ML-DFT (r2SCAN) gives Lu7Au2Se2 in Imm2 a plasma frequency of 2.30 eV.

ML-r²SCAN with HSE06 band edges predicts that Ca<sub>5</sub>Si<sub>3</sub> on ZnO(10-10) (remark: this method failed a lab check) has a barrier height Φ<sub>Bn</sub> of -0.16 eV.

ML-r²SCAN+rVV10 gives non-crystalline Te-Se-Ge (14 at.% Se and 13 at.% Ge, balance Te) (remark: a learned potential made the glass) an E<sub>form</sub> of 0.06 eV per atom.

ML-DFT (r2SCAN) gives a (510) slab of Mn3 Pd7 in No. 12 a ΔE_O* (r2SCAN) of 0.14 eV.

ML-DFT (r2SCAN) gives a neutral vacant Si site (Va<sub>Si</sub>) in Ca1 Mn2 Si4 Y1 in No. 156 (μ_Si at the Si-rich limit) an E<sub>f</sub> of 1.42 eV.

ML-DFT (r2SCAN) predicts that a (11-20) slab of Cs7 Sc4 Te12 V1 in No. 156 has a γ<sub>surf</sub> of 0.18 J m⁻².

ML-DFT (PBEsol) predicts that N2 Sb2 Th2 Ti1 V1 in No. 123 has a resistivity ρ at 300 K of 65 μΩ·cm.

ML-DFT (r2SCAN) predicts that B9 Mo2 P13 in No. 160 has a rigidity modulus of 153 GPa.

ML-r²SCAN+rVV10 predicts that the (001) surface of AlSiAs in Cmc21 has a valence band maximum below the vacuum level of 5.26 eV.

ML-r²SCAN+rVV10 with HSE06 band edges predicts that P-43m Cu3VSe4(110) on P63mc ZnO(10-10) has a valence-band edge of Cu<sub>3</sub>VSe<sub>4</sub> above that of ZnO of 1.63 eV.

ML-HSE06 on a learned potential's paths predicts that Va<sub>O</sub> migration in B2 La1 O6 Y1 in No. 31 (ion charge: -2, path: the easiest) has a migration energy ΔE<sub>m</sub> of 0.44 eV.

ML-DFT (r2SCAN) gives a (112) slab of As1 Cu5 Ni6 in No. 71 a workfunction of 4.85 eV.

ML-DFT (r2SCAN) gives a neutral vacant Ca site (Va<sub>Ca</sub>) in hibonite (calcium hexaaluminate) (μ_Ca at the Ca-rich limit) an E<sub>f</sub> of 9.90 eV.

ML-r²SCAN+rVV10 with HSE06 band edges predicts that a tetragonal MgAs<sub>4</sub>(100)/orthorhombic Sr<sub>2</sub>Nb<sub>2</sub>O<sub>7</sub>(010) junction has a valence-band edge of MgAs<sub>4</sub> above that of Sr<sub>2</sub>Nb<sub>2</sub>O<sub>7</sub> of 3.21 eV.

ML-HSE06+D3 gives Cs1 Te2 in No. 71 a formation energy of -0.70 eV per atom.

ML-r²SCAN+rVV10 gives Rb3Sr2SNCl6 in C2/m (remark: without LO-TO splitting) a highest Γ-point phonon frequency of 1044 cm^-1.